Estimates only: a machine-learned model predicted what each named method would give, and no value below is a calculation or measurement. Some random noise has been added.

Modelling a Cu interstitial complexed with a Sb substitutional on Ga in gallium phosphide with ML-predicted HSE06, one finds that the E_bind (energy cost of separating the pair) for neutral defects is 0.25 eV.
With exchange and correlation described by ML-predicted HSE06, the pairing energy for neutral pair from neutral constituents (> 0 is attractive) for a H atom occupying an O lattice site paired with the Ni interstitial in ceria (CeO2) (Fm-3m, #225) is 2.3 eV.
Our ML-predicted HSE06 estimate of the E_b (neutral defects, positive if bound) for an interstitial Ta atom neighboring a substitutional Ba impurity at the Zn site in cubic zinc selenide is about 0.5 eV.
If ML-predicted HSE06 is used for a Pd–Cl defect pair (Pd(i)–Cl(i)) in 3C-gallium(III) phosphide, the resulting binding energy (positive if they attract) (between neutral defects) is 1.4 eV.
For a system consisting of a platinum interstitial defect neighboring silicon-site barium (Ptᵢ–Ba_Si) in beta-N₄Si₃, the ML-predicted HSE06 binding energy (positive if they attract) (between neutral defects) is 6.1 eV.
With ML-predicted HSE06, the binding energy of the complex (energy cost of separating the pair) for neutral pair from neutral constituents for a pair made of an iron-for-zinc substitution and a nickel interstitial in zinc-blende ZnTe is 1.17 eV.
Entry for Zn on La's site next to interstitial Pd in hexagonal La2O3 (P-3m1): ML-predicted HSE06 pairing energy (energy cost of separating the pair) for neutral pair from neutral constituents = 4.5 eV.
Our ML-predicted HSE06 estimate of the E_bind (energy cost of separating the pair) for neutral defects for a vacant zinc site paired with substitutional tungsten on the zinc site in InGaZnO4 (No. 10, chemically ordered alloy) is 4.44 eV.
The ML-predicted HSE06 data give the binding energy of the complex for neutral defects (energy released on pairing) for the Br_O–C_i pair in MgO as 3.22 eV.
Note on a complex of the P-on-Te substitution and a vacancy left by a missing Te atom at nearest-neighbour separation in single-layer MoTe$_{2}$ (remark: all defects neutral): pairwise binding energy with ML-predicted HSE06 is 0.8 eV.
Note that the ML-predicted HSE06 pair binding energy (energy of the isolated neutral defects minus that of the neutral pair) for an adsorbed Nb atom in the first coordination shell of a single B atom replacing Mo in single-layer MoSe$_{2}$ is 4.85 eV.
